* ScIn3 on 6H-SiC(000-1): ML-r²SCAN energy per unit interface area 1.31 J/m²
* Pd on diamond(110): ML-r²SCAN energy per unit interface area 3.78 J/m²
* Ta2C on ZnSe(001): ML-r²SCAN energy per unit interface area 0.98 J/m²
* ScRe2 on top of 4H-SiC(0001): ML-r²SCAN energy per unit interface area 0.82 J/m²
* IrSn2 on top of β-Ga2O3(-201): ML-r²SCAN energy per unit interface area 1.23 J/m²
* Ti3AlC2 on top of AlN(10-10): ML-r²SCAN energy per unit interface area 0.34 J/m²
* ZrGa2 on top of c-BN(110): ML-r²SCAN energy per unit interface area 3.23 J/m²
* Hf5Si3 on top of Si(110), with B segregation: ML-r²SCAN energy per unit interface area 0.85 J/m²
* RuSb on top of GaN(10-10): ML-r²SCAN energy per unit interface area 1.72 J/m²
* ScGa3 on top of c-BN(001): ML-r²SCAN energy per unit interface area 3.05 J/m²
* ZrRu2 on top of ZnTe(110): ML-r²SCAN energy per unit interface area 0.62 J/m²
* ZrRh3 on top of Si(001): ML-r²SCAN energy per unit interface area -1.09 J/m²
* ZrPd3 on top of β-Ga2O3(100): ML-r²SCAN energy per unit interface area -0.16 J/m²
* LaPd3 on Si(001), with segregated S: ML-r²SCAN energy per unit interface area -0.27 J/m²
* Ni2Ge on top of AlSb(110): ML-r²SCAN energy per unit interface area 0.74 J/m²
* ScIr on top of Ga2AsSb(001): ML-r²SCAN energy per unit interface area 0.52 J/m²
* NbH2 on AlGaSb2(001): ML-r²SCAN energy per unit interface area 1.00 J/m²
* YNi3 on top of CdTe(001): ML-r²SCAN energy per unit interface area -0.07 J/m²
* NbAl3 on top of ZnO(000-1): ML-r²SCAN energy per unit interface area -3.30 J/m²
* Pt2Si on top of GaAs(110): ML-r²SCAN energy per unit interface area 0.85 J/m²
* Hf2Au on top of CdTe(110): ML-r²SCAN energy per unit interface area 0.56 J/m²
* Hf4CuSi4 on top of InP(001): ML-r²SCAN energy per unit interface area 0.29 J/m²
* Cd on BP(110): ML-r²SCAN energy per unit interface area 1.59 J/m²
* NbIr on top of 6H-SiC(000-1): ML-r²SCAN energy per unit interface area 1.23 J/m²
* Na on α-Ga2O3(0001): ML-r²SCAN energy per unit interface area -2.25 J/m²
* Cd on top of AlN(0001): ML-r²SCAN energy per unit interface area 1.75 J/m²
* HfSi on top of CdSe(000-1): ML-r²SCAN energy per unit interface area 0.14 J/m²
* LaTe on top of InAlP2(110): ML-r²SCAN energy per unit interface area 0.22 J/m²
* VRh3 on top of BAs(001): ML-r²SCAN energy per unit interface area 0.86 J/m²
* PdBi2 on top of AlAs(110): ML-r²SCAN energy per unit interface area 0.82 J/m²
* EuSi2 on top of AlGaN2(10-10): ML-r²SCAN energy per unit interface area 0.88 J/m²
* ZrRuSi on Si(110), with segregated Pt: ML-r²SCAN energy per unit interface area 0.40 J/m²